Surrogate-model predictions

compound, theory, remark, result
film of pyrite-type palladium diantimonide (110) on cubic lithium telluride (110), ML-r2SCAN+rVV10, this method failed a lab check: work of separation, separation work 0.77 J/m2
film of cubic TmAu(110) on C49 zirconium disilicide (010), ML-r2SCAN+rVV10, -, separation work 2.99 J/m2
film of trigonal IrGe4(0001) on orthorhombic distrontium germanide (100), ML-r2SCAN+rVV10, this method failed a lab check: work of separation, separation work 1.77 J/m2
Pb(001) on TaC(110) (rock salt structure), ML-r2SCAN+rVV10, "this method has passed no lab check, and failed one on pairs that react", ideal work of separation (W_sep) 2.09 J/m2